Estimates, from a fitted model

Columns: ML-estimated mean atomic volume [Å³ per atom]; ML-estimated total thermal conductivity [W/(m K)]; ML-estimated Debye characteristic temperature [kelvin]; ML-estimated formation enthalpy per atom [eV/atom]; ML-estimated shear modulus [GPa]
NaZnSbO₃: 15.49 1.66 286 -1.7 22
Ba₃LiOsO₆: 15.45 1.47 308 -2.5 41
KPt₂Se₆: 24.5 3.12 176 -0.49 16
ScRu₃: 14.97 24.6 357 -0.22 76
Sr₃Co₂O₅Br₂: 16.34 2.35 291 -2.3 37
La₇InRu₄Ge₁₂: 21.8 2.06 270 -0.74 47
Li₃Ni₂NbO₆: 9.32 2.51 565 -2.2 71
ErFeO6Te: 12.07 4.77 467 -2.2 73
BaCuGe: 26.3 5.7 213 -0.45 22
Sr₂InFeO₅: 14.12 4.58 400 -2.4 52
CsTaNbSe₆: 29.3 0.74 146 -0.9 11
PrIrAs: 20.9 4.92 233 -1.1 41
Cu2AsO4F: 11.64 3.08 407 -1.3 41
TlSbH2F10: 13.44 0.90 185 -2.0 9
BaP₂Se₄: 27.9 1.06 176 -0.79 12
TbAg3P9H7O29: 12.23 1.31 335 -2.1 18
Ho7Te2Si2: 26.1 0.99 234 -1.0 37
La₂Sm₂CoSeO₆: 15.75 2.04 332 -3.2 52
Fe₀.₆Ga₀.₄Cl₃: 25.7 1.62 187 -1.2 8.0
SrYCuTe₃ (#62): 29.3 1.09 191 -1.4 20
Lu₃Ga₄.₉₅La₀.₀₅O₁₂ (#230): 11.42 6.8 505 -2.9 90
Ca₈I₉N₇O₄: 25.8 1.73 182 -1.6 13
CrMnGe: 13.29 7.1 403 -0.18 63
ScSe₁₆AsF₆: 24.3 1.08 174 -0.8 10
Cl₃HoV₂O₈: 16.95 1.97 269 -2.0 17
SnH₆C₃I₃PO (#2): 19.47 1.12 144 -0.26 5.0
Y₃Ni₈In₄ (#186): 16.75 17.2 291 -0.42 46
Sr₄Ti₂PtO₁₀: 12.95 1.74 429 -2.9 64
Cd₂PtF₈(H₂O)₆: 9.74 1.17 290 -1.5 14
Mg₃Pd₃RuSi: 15.24 23.8 320 -0.64 52
Ga2RhC4Br7O4: 25.6 1.49 145 -0.79 5.7
Cs₂In₃Re₃H₃S₄O₆: 20.8 1.55 183 -1.2 14